# Neural-network predictions for known or invented materials (not simulated directly)

Task: estimate the ML-r2SCAN meta-GGA result for melilite-type Ba2ZnGe2OS6.
Answer: average electron effective mass 0.36 m_e

Task: estimate the ML-r2SCAN meta-GGA result for Ca1 O6 Pt1 Te1 [P312].
Answer: average electron effective mass 2.25 m_e

Q: What does ML-r2SCAN+rVV10 give for Zn4IrSe3Cl5 [P21/c]?
A: The average electron effective mass is 1.04 m_e.

Q: What does ML-r2SCAN meta-GGA give for Pb4LuSb3O13 [P1]?
A: The average electron effective mass is 0.46 m_e.

Q: What does ML-r2SCAN+rVV10 give for C10H12ClCuNO4 [P-1]?
A: The average electron effective mass is 23.4 m_e.

Q: What does ML-r2SCAN+U give for Be2 O6 Pu1 Zr1 [R-3]?
A: The average electron effective mass is 14.4 m_e.

Q: What does ML-r2SCAN meta-GGA give for NaHg3SbO6 [R-3c]?
A: The average electron effective mass is 0.45 m_e.

Task: estimate the ML-r2SCAN meta-GGA result for Ba1 O6 Os1 Te1 [P312].
Answer: average electron effective mass 6.8 m_e

Task: estimate the ML-r2SCAN meta-GGA result for Ca1 F16 Mn4 Sr3 [I4/mcm].
Answer: average electron effective mass 0.59 m_e

Q: What does ML-r2SCAN+U+rVV10 give for C4H12N2O6Cr2 [P2/m]?
A: The average electron effective mass is 11.7 m_e.

Q: What does ML-r2SCAN+rVV10 give for Rb4I3Br [Cmmm]?
A: The average electron effective mass is 0.36 m_e.

Task: estimate the ML-r2SCAN meta-GGA result for Mg1 N2 O1 Sc2 [P2_1/m].
Answer: average electron effective mass 0.56 m_e

Task: estimate the ML-r2SCAN+U result for KCe(SO4)2 [P-1].
Answer: average electron effective mass 48 m_e

Task: estimate the ML-r2SCAN+rVV10 result for Al1 As9 Ca11 [Pmn2_1].
Answer: average electron effective mass 1.37 m_e

Q: What does ML-r2SCAN+U+rVV10 give for Cl6 Mo1 Rb2 [R-3m]?
A: The average electron effective mass is 3.6 m_e.

Task: estimate the ML-r2SCAN+rVV10 result for C10H16I4N6Pt [P-1].
Answer: average electron effective mass 2.71 m_e